Estimates, from a fitted model

Columns: ML-estimated minimum direct gap [electronvolts]; ML-estimated melting point [K]; ML-estimated Debye temperature θ_D [K]; ML-estimated thermal conductivity [W/m·K]; ML-estimated static dielectric constant
AgIn0.9Sn0.1O2 = 2.84 1500 293 3.5 11.4
SnS0.6Te0.4 = 0.70 960 192 0.69 42.7
CaSe3 = 1.65 1000 228 1.3 13.8
N0.96Tl0.04 = 6.03 150 126 1.2 4.23
BaErCuTe3 (Cmcm, orthorhombic) = 1.45 1500 181 1.0 14.7
Ga2Co2O5 = 3.00 1900 490 7.0 11.1
SrDyAgSe3 (Pnma) = 2.37 1500 217 1.0 14.4
Sc1.8Cr0.2Se3 = 1.21 1700 290 1.7 20.1
KFeTe2 = 0.75 1000 158 2.1 12.0
Ge0.93Sn0.07 = 0.61 900 340 10 17.3
Zn0.96Cu0.04O = 2.73 2000 416 19 9.0
Cd0.02Zn0.98Te = 2.19 1500 224 8 10.0
CuBS3 = 2.29 900 306 3.3 7.9
CdH3C2ON3Cl2 = 5.40 530 229 1.1 6.0
Tb12TiO20 = 4.83 2400 414 3.1 16.3
AuC5O2H8Br2 = 3.10 400 183 1.5 4.33